Estimates, from a fitted model

ML-estimated band gap energy [eV]
K2MnCl4: 5.01
Zn2FeAs2O4: 2.16
Zn₂.₉Mg₀.₁N₂: 1.49
Sb₀.₅Bi₀.₅SeI: 1.42
Ga₁.₆₈Sb₀.₃₂Te₀.₃: 0.67
AlInAg₂Te₃.₆₈Se₀.₃₂: 1.51
InS₆SbSr₂: 1.96
Na₃NiB₅O₁₀: 3.68
Hf₂KPS₁₀: 2.45
Ba₉O₆Si₃Sn₄Te: 0.91
La₂.₈₅Gd₀.₁₅SiAgSe₇: 2.11
Hg3AsHS4: 2.23
Rb0.12K3.88Re2OCl10: 1.71
SnTe₉: 0.43
Ba₂Zn₂Ge₂PdSe₁₀: 1.76
Sr₀.₇₅Cd₀.₂₅O: 3.52